Q: What does ML-r2SCAN+U give for MnTlFeF7 (space group P-1) (at 300 K)?
A: The isotopically pure κ$_{ph}$ is 0.83 W/m-K.

Q: What does ML-r2SCAN+rVV10 give for monoclinic PaO$_4$B (space group C2/m) (remark: without LO-TO splitting)?
A: The highest Γ-point phonon frequency is 1330 cm⁻¹.

Task: estimate the ML-r2SCAN result for ErCo4B4 (space group Cmce, No. 64).
Answer: shear modulus μ 126 GPa

Q: What does ML-r2SCAN give for Mg6In6Ga4Pd10Pt19 (space group R-3m)?
A: The Drude plasma energy ħΩ_p is 3.73 eV.

Q: What does ML-r2SCAN+rVV10 give for tetragonal H$_{15}$Rh$_4$C$_{18}$N$_9$O$_{12}$ (space group P-42$_1$m)?
A: The m$_e$* is 6.0 m0.

Q: What does ML-r2SCAN+rVV10 give for monolayer WSSe (S side down) on Cu(110)?
A: The unrelaxed work of adhesion is 1.00 J/m2.

Task: estimate the ML-HSE06 result for Mg on Ga's site in Zn2GaO2N (space group Cmc21) (remark: further charges may be stable).
Answer: (0/-) charge transition level above the VBM 0.88 eV

Q: What does ML-r2SCAN+rVV10 give for CuHg2TlMg4 (space group P-1)?
A: The bulk modulus is 56 GPa.